Machine-learning estimates, not calculations

CuAu(001) [P4/mmm]/Zr2Si(001) [I4/mcm] interface / ML-predicted r²SCAN+rVV10 / work per unit area to separate the interface into two free surfaces 3.88 J/m²